## ZnBe3WN4 (zinc beryllium tungsten nitride) [R3m, #160]
ML-DFT-r2SCAN results
predicted E_gap: 1.32 eV

## Ni(111) on top of Ti-ended TiB2(0001) (aluminium diboride structure)
ML-r²SCAN+rVV10 results
remark: this method failed a lab check
ideal work of separation: 5.57 J m⁻²

## amorphous Si39La2.5O12.3N46.2
ML-r²SCAN with HSE06's shift results
remark: a learned potential made the glass; this method failed a lab check
predicted Tauc band gap: 4.68 eV

## SrY2MgO5 (strontium yttrium magnesium oxide) [P4_2/mnm, #136]
ML-DFT-HSE06 results
optical permittivity ε_opt: 3.65

## Fm-3m Xe(110) on Pn-3m Cu2O(110)
ML-r²SCAN+rVV10 results
remark: this method failed a lab check
ideal work of separation: 0.31 J m⁻²

## amorphous H52Si30N18 at 2.243 g/cm³
ML-DFT-r2SCAN results
remark: a learned potential made the glass
low-frequency dielectric constant: 7.22

## Hf7WS16 (hafnium tungsten sulfide) [P1, #1], (001) facet
ML-DFT-r2SCAN results
specific surface energy: 0.14 J m⁻²

## (01-12) CoAl12Ti4Hf2Si surface [R-3m, #166]
ML-DFT-r2SCAN results
electron work function: 4.14 eV

## Ta6Ba4NaCsO20 [P4mm, #99]
ML-r²SCAN+rVV10 results
effective mass of a hole (m*_h): 2.73 mₑ

## (211) GeSeO surface [Ima2, #46], from the bulk band edges
ML-r²SCAN+rVV10 results
ionisation energy: 6.89 eV

## MgO0.73N0.18 on top of InGaAs2
ML-r²SCAN with hybrid band edges results
remark: a learned potential made the glass; this method failed a lab check
conduction-edge offset (barrier for electrons): 1.55 eV

## AlIn4GaAs6 (aluminum indium gallium arsenide) [I-4m2, #119], calculated at 300 K
ML-r²SCAN+rVV10 results
lattice thermal conductivity κ_l in the absence of isotopic disorder: 15.7 W/m·K

## α-NbBiO4
ML-r²SCAN+rVV10 results
average lattice thermal conductivity κ_L at 300 K without isotope scattering (Boltzmann transport equation, r2SCAN): 2.82 W/m·K

## Ca3Si2As4 [P2_1/c, #14]
ML-r²SCAN+rVV10 results
average lattice thermal conductivity κ_L at 300 K without isotope scattering (Boltzmann transport equation, r2SCAN): 5.0 W/m·K

## SrLaGa3O7 [I41/acd]
ML-DFT-r2SCAN results
effective mass of a hole (m*_h): 4.0 mₑ

## BaAu3Si (barium gold silicide) [R3m, #160]
ML-DFT-r2SCAN results
bulk modulus B: 76 GPa

## AlTi4Hf3Te2C5 [I-4, #82]
ML-DFT-r2SCAN results
formation energy from the elements: -0.85 eV/atom

## In4Na16GeS12 [I23, #197]
ML-DFT-HSE06 results
remark: without LO-TO splitting
highest optical phonon frequency at Γ: 327 1/cm

## Cu2Ag12SnBi intermetallic [P4/mmm, #123]
ML-DFT-r2SCAN results
formation energy from the elements: 0.07 eV/atom

## largely disordered CuAl on top of HfSiO4, with 7 interfacial O atoms per nm²
ML-DFT-r2SCAN results
remark: a learned potential made the glass; this method failed a lab check
eWF: 4.11 eV

## (10-4) RbCsSiTe3 surface [P2/m, #10]
ML-r²SCAN+rVV10 results
specific surface energy: 0.23 J m⁻²

## LiCd2GaO4 [I-42m], (001) surface, from the bulk band edges
ML-DFT-HSE06 results
ionisation energy: 5.99 eV

## P6_3/mmc BN(0001) with a R3c BaB2O4(11-20) overlayer
ML-r²SCAN+rVV10 results
remark: this method failed a lab check
ideal work of separation: 0.38 J m⁻²

## CaRuF6 (calcium ruthenium fluoride) [P312, #149], (0001) facet, from the bulk band edges
ML-DFT-HSE06 results
ionisation energy: 8.86 eV